## W₂Si₂AsP₅ (space group P3m1, no. 156)
ML-DFT-r2SCAN results
remark: without LO-TO splitting
highest optical phonon frequency at Γ: 556 cm-1

## KBiW₂O₈ (potassium bismuth double tungstate) (space group P1, no. 1)
ML-r2SCAN+U results
remark: without LO-TO splitting
highest optical phonon frequency at Γ: 963 cm-1

## NaHgCl2F12 (space group Pm)
ML-DFT-r2SCAN results
remark: without LO-TO splitting
highest optical phonon frequency at Γ: 726 cm-1

## CaNb₂O₆ (calcium metaniobate) (space group C2/m, no. 12)
ML-r2SCANh results
remark: without LO-TO splitting
highest optical phonon frequency at Γ: 858 cm-1